ML estimates for materials that may not exist:

According to ML-r2SCAN+rVV10, a tetragonal ZrO2(100)/Cu2CdSiS4(010) junction (remark: this method failed a lab check) has a work of separation of 0.76 J/m².

According to ML-r2SCAN+rVV10, Ama2 Sr2GeSe4(100) on I4/mmm Pt2Si(112) (remark: this method failed a lab check) has a work of separation of 0.97 J/m².

At the ML-r2SCAN+rVV10 level, a SrSn2As2(0001)/Nb3Pt(110) junction (remark: this method failed a lab check) shows a work of separation of 2.53 J/m².

At the ML-r2SCAN+rVV10 level, a Sr2Si(100)/Ba3P4(010) junction (remark: this method failed a lab check) shows a work of separation of 0.89 J/m².

According to ML-r2SCAN+rVV10, a tetragonal HfO2(001)/MgH2(100) junction (remark: this method failed a lab check) has a work of separation of 1.62 J/m².

At the ML-r2SCAN+rVV10 level, a Sr2NBr(10-11)/As2Se3(010) junction (remark: this method failed a lab check) shows a work of separation of 0.45 J/m².

At the ML-r2SCAN+rVV10 level, a TiSi2(010) (Cmcm)/ZnGa2O4(100) junction (remark: this method failed a lab check) shows a work of separation of 2.83 J/m².

At the ML-r2SCAN+rVV10 level, a NiGe(001)/Bi12GeO20(100) junction (remark: this method failed a lab check) shows a work of separation of 1.20 J/m².